Values estimated by a neural network for possibly hypothetical materials

| Formula | Symmetry | Functional | Enthalpy of formation [eV per atom] |
|---|---|---|---|
| BaCa2O3 | Pnma | ML-r²SCAN | -2.96 |
| Nb3Ag5S5O5 | P-1 | ML-r²SCAN | -1.34 |
| Fe16 Hg7 W1 | P1 | ML-r2SCAN+rVV10 | 0.24 |
| Ca2 Ge1 Te4 | P2$_{1}$ | ML-r2SCAN+rVV10 | -1.06 |
| Y5In3Se6S6 | R3m | ML-r²SCAN | -1.68 |
| Hf2Fe2SnGeN6 | Pmm2 | ML-r²SCAN | -0.66 |
| C1 Hf3 Mg1 | Pm$\bar{3}$m | ML-r²SCAN | -0.37 |
| Ca5 Ge1 N1 P1 | C2/m | ML-r²SCAN | -1.00 |
| La1 O12 Sc3 Se4 Ta4 | P4/nmm | ML-r2SCAN+rVV10 | -2.98 |
| Al(NO3)2F | C2/c | ML-r2SCAN+rVV10 | -1.22 |
| Ba3 Br2 Si1 | C2/m | ML-r2SCAN+rVV10 | -1.50 |
| As1 Ga1 Si2 | Pmm2 | ML-r2SCAN+rVV10 | -0.16 |